Learned estimates of DFT results (not simulated directly).

Formula & Symmetry & Case & Theory & Remark & Result \\
\hline
Cs4VSe4 & P-43n & (110) surface & ML-r2SCAN & - & surface energy σ 0.18 J/m2 \\
DyAl3C3 & P63/mmc & - & ML-HSEsol & - & static dielectric constant 63.4 \\
CuAu (101)/Al-terminated 211 MAX-type V2AlC (0001) stack & - & - & ML-r2SCAN+rVV10 & this method failed a lab check & work of separation 3.10 J/m2 \\
rhombohedral Cr2 Cu3 Ir25 Mg2 Rh3 & R-3m & - & ML-r2SCAN & - & Drude plasma energy ħΩ_p 4.07 eV \\
film of hexagonal Hf5Ge3 (0001) on tetragonal KAlF4 (001) & - & - & ML-r2SCAN+rVV10 & this method failed a lab check & work of separation 0.51 J/m2 \\
single-layer GaS supported on Ag (110) & - & - & ML-r2SCAN+rVV10 with HSE06 band edges & this method failed a lab check & n-type SBH 0.39 eV \\
tetragonal Na1 Se2 Tb1 & I4_1/amd & aluminum incorporated on the terbium sublattice & ML-HSE06 & further charges may be stable; 4f levels left out & (0/-) CTL above the VBM 2.50 eV \\
orthorhombic B3 Cr2 & Cmcm & - & ML-r2SCAN & - & orientation-averaged linear expansion coefficient α(300 K) 6.4 ppm/°C \\
glassy Al-Ta-O-N (cation ratio Al:Ta = 68:32, N/(N+O) = 0.76) & - & - & ML-r2SCAN+rVV10 & a learned potential made the glass & density 5.87 g/cm^3 \\
MgZn3Se4 & P-43m & Ir on Mg's site & ML-r2SCAN with HSE06 band edges & further charges may be stable & (0/-) CTL above the VBM 2.13 eV \\
(103)-oriented tetragonal Hg1 In2 O4 surface & I4/mmm & - & ML-r2SCAN & - & surface energy σ 0.77 J/m2 \\
monoclinic Ge1 Pd1 Se4 & P2/m & - & ML-HSE06 & - & predicted bandgap 0.00 eV \\
monoclinic O5 Sc2 Sn1 & C2/c & - & ML-r2SCAN, quasi-harmonic to first order & - & r²SCAN orientation-averaged coefficient of linear thermal expansion at room temperature 4.7 ppm/°C \\
GaV on amorphous ZrO2 & - & - & ML-r2SCAN & a learned potential made the glass; this method failed a lab check & effective work function (EWF) 4.06 eV \\
Os3Sr on top of a-SiO2 & - & - & ML-r2SCAN & a learned potential made the glass; this method failed a lab check & effective work function (EWF) 2.99 eV \\
monolayer InSe on NiAl(110) & - & - & ML-r2SCAN+rVV10 & - & work per unit area to rigidly separate the interface 0.37 J/m2 \\
Pd5As3 & Pmmn & - & ML-r2SCAN+rVV10 & - & formation energy -0.32 eV/atom \\
glassy Al-Ga-O-N (cation ratio Al:Ga = 53:47, N/(N+O) = 0.37) & - & - & an ML model of a learned potential & - & density 3.68 g/cm^3 \\
InAlAs2 (001) covered by ZrGe2 & - & - & ML-r2SCAN & - & interfacial energy per unit area (γ_int) 0.07 J/m2 \\
LaZn on amorphous SiO2 & - & - & ML-r2SCAN & a learned potential made the glass; this method failed a lab check & effective work function (EWF) 3.16 eV \\
Hf6MnPt & Pm-3 & (110) surface & ML-r2SCAN & - & surface energy σ 2.02 J/m2 \\
tetragonal As4 Er1 Ti1 Y1 & I4/mmm & neutral titanium vacancy, titanium chemical potential at its upper limit & ML-r2SCAN & - & defect formation enthalpy ΔH_f 3.30 eV \\
CuAu (101)/B-type pentoxide-type Ta2O5 (110) stack & - & - & ML-r2SCAN+rVV10 with HSE06 band edges & - & n-type SBH 2.17 eV \\
monoclinic Ca1 Ge2 O7 Sn1 & C2 & - & ML-r2SCAN & - & conduction-band effective mass 0.36 mₑ \\